Crystal	Symmetry	Theory	Plasma frequency [eV]
Ca$_{2}$Pd$_{3}$Ag	P6$_{3}$/mmc, No. 194	ML-r²SCAN	3.77
Nb6Mo5Zn	Immm	ML-r²SCAN	4.40
Ba$_{3}$Pd$_{4}$Au$_{2}$	C2/m, No. 12	ML-r²SCAN	2.86
HfPd$_{5}$V	P4/mmm, No. 123	ML-r²SCAN	2.77
N4 Sr1 Ta1 Ti1 Zr1	R3m	ML-r²SCAN	4.54
Ta$_{2}$Ga	I4/mcm, No. 140	ML-r²SCAN	4.08
V$_{12}$Zn$_{3}$BiRh$_{2}$	P-3m1, No. 164	ML-r²SCAN	1.95
Zr8Cu3Si24Pd	P2	ML-r²SCAN	2.67